Rough figures, taken from calculations and perturbed at random.

The approximate r²SCAN binding energy Eb (positive = bound) for C_B⁺ + O_N⁺ ⇌ (C_B–O_N)²⁺ for a nearest-neighbor C_B–O_N pair in h-BN (P6_3/mmc, #194) is about -2.6 eV.
If you need the binding energy Eb (positive = bound) for P_Te⁻ + H_i⁺ ⇌ (P_Te–H_i)⁰ for a nearest-neighbor P_Te–H_i pair in Cd1 Te1, approximate HSE06 gives about 1.2 eV.
With exchange and correlation described by approximate r²SCAN, the binding energy Eb (positive = bound) for Al_In⁰ + Zr_In⁺ ⇌ (Al_In–Zr_In)⁺ for Al on In's site next to Zr on In's site in bixbyite In2O3 (Ia-3) is about 0.2 eV.
If approximate r²SCAN is used for Be on In's site next to S on P's site in zinc-blende InP (F-43m), the resulting binding energy Eb (positive = bound) for Be_In⁻ + S_P⁺ ⇌ (Be_In–S_P)⁰ is about 0.32 eV.
For S on Si's site next to Te on Si's site in diamond cubic Si (Fd-3m), the binding energy Eb (positive = bound) for S_Si⁺ + Te_Si⁺ ⇌ (S_Si–Te_Si)²⁺ at the approximate r²SCAN level of theory is 1.3 eV.
Approximate HSE06 predicts the binding energy Eb (positive = bound) for EF at midgap for As on Si's site next to Hf on Si's site in alpha-quartz SiO2 (P3221) to be 0.55 eV.
The approximate HSE06 value of the binding energy Eb (positive = bound) for Fermi level at the host's own trapped hole's level for a nearest-neighbor Nb_Ti–v_O pair in tetragonal SrTiO3 (I4/mcm, #140) (remark: sensitive to the host's soft mode; the perfect host can distort, which the reference lacks) is -0.57 eV.
The approximate HSE06 binding energy Eb (positive = bound) for Si_Ge⁰ + Y_Ge²⁺ ⇌ (Si_Ge–Y_Ge)²⁺ for a nearest-neighbor Si_Ge–Y_Ge pair in α-quartz GeO2 (P3_121, #152) (remark: Si_Ge–Y_Ge can rearrange into a lower defect; the host may rearrange around Si_Ge–Y_Ge(+2); Y_Ge can rearrange into a lower defect; the host may rearrange around Y_Ge(+2); a lower state of Y_Ge(+2) may be missing) is 0.0 eV.
The short answer is that the approximate r²SCAN binding energy Eb (positive = bound) for Sr_Hf⁰ + H_i⁺ ⇌ (Sr_Hf–H_i)⁺ for a nearest-neighbor Sr_Hf–H_i pair in o-HfO2 (Pca2_1, #29) (remark: the host may rearrange around Sr_Hf–H_i(+1)) is about 1.0 eV.
